1. Fe₇₄Nb₁₄Al₁₂ metallic glass: ML-r²SCAN (remark: a learned potential made the glass) formation energy relative to the pure elements 0.07 eV per atom
2. a-SiO₂–AlFe interface: ML-r²SCAN (remark: a learned potential made the glass) work of separation W_sep without relaxation 0.70 J m-2
3. interface of In₀.₆₂₅Al₀.₂₅Ga₀.₁₂₅P with Ge on Al₀.₅Ga₀.₅As(001): ML-HSE06 + SOC (remark: this method failed a lab check) conduction band offset Ec(second layer) − Ec(first layer) -0.26 eV
4. KRbHfO3 [Pnma], Au on Rb's site: an ML model of the study of a defect (r²SCAN, against HSE06's band edges) (remark: further charges may be stable) mid-gap defect formation energy in the most favourable chemical-potential limit 1.56 eV
5. CuNbZn₂ [P4/nmm]: ML-GGA-PBEsol G-modulus 56 GPa
6. CaPt2O5 [P-1], (010) surface, from the bulk band edges: ML-r²SCAN ionization potential 5.47 eV
7. Mo₇Ti [Im3̄m]: ML-r²SCAN plasma frequency 6.81 eV
8. Co₃Ni₄Pt₂ [C2/m]: ML-r²SCAN electrical resistivity at 300 K 4.7 uOhm cm
9. Cs2Hf3Te6Pd4S2 [P63/mmc]: ML-r²SCAN+rVV10 G-modulus 18.4 GPa
10. MgNa₂O₂ [Immm]: ML-r²SCAN G-modulus 33.1 GPa
11. AgCl₃Rb₂ [Pnma]: ML-r²SCAN+rVV10 CBM effective mass 0.46 m_e
12. P63/mmc WB2(0001) on Pnnm RuSb2(101): ML-r²SCAN+rVV10 with HSE06 band edges (remark: this method failed a lab check) φBn 0.21 eV
13. C₁₄H₃₀N₂O₁₄ [P1̄]: ML-HSE06 predicted Eg 6.25 eV
14. Mg3V2O8 [Cmce]: ML-r²SCAN+U bulk modulus K 121 GPa
15. O₅PV [Cc]: ML-r²SCAN static relative permittivity 12.5
16. CuMnO₄ [C2/m]: ML-r²SCAN predicted Eg 0.21 eV
17. interface of MgTe₀.₅₆₂₅Se₀.₄₃₇₅ with Zn₀.₉₃₇₅Hg₀.₀₆₂₅Te on ZnTe(110): ML-HSE06 + SOC (remark: this method failed a lab check) valence band offset Ev(first layer) − Ev(second layer) -0.98 eV
18. AlMn₈Nb₃ [Cm]: ML-r²SCAN plasma frequency 1.39 eV
19. a-Ge₅₀In₆Te₃₂S₁₂: ML-r²SCAN+rVV10 (remark: a learned potential made the glass) volumetric mass density 5.24 g/cm³
20. interface of Al₀.₁₂₅Ga₀.₈₇₅As₀.₅₆₂₅Sb₀.₄₃₇₅ with MgSe₀.₈₇₅S₀.₁₂₅ on GaAs(001): ML-HSE06 + SOC (remark: this method failed a lab check) valence band offset Ev(first layer) − Ev(second layer) 2.35 eV
21. N₄O₂Ti₉ [P3̄c1]: ML-HSE06 predicted Eg 0.00 eV
22. amorphous 89.5ZrO₂–6.1Nb₂O₅–4.4B₂O₃ (mol%): ML-r²SCAN (remark: a learned potential made the glass) εs 22.7
23. Fm-3m NiSi2(111) on Pnma Ni2Si(100): ML-r²SCAN+rVV10 (remark: this method failed a lab check) work of separation 3.39 J m-2
24. a-Nb₂Sr₂O₇/1L-MoS₂ interface: ML-r²SCAN with hybrid band edges (remark: a learned potential made the glass; this method failed a lab check) conduction band offset (CBO, the insulator minus the semiconductor) 2.69 eV